Machine-learning estimates, not calculations

[surrogate r2SCAN+rVV10] Ag3PSe4 (010)/Sr4As2O (110) interface: work per unit area to separate the interface into two free surfaces = 0.71 J m⁻²
[surrogate r2SCAN+rVV10] Pnma PtGe(101) on Pm-3m Fe4N(110): work per unit area to separate the interface into two free surfaces = 3.61 J m⁻²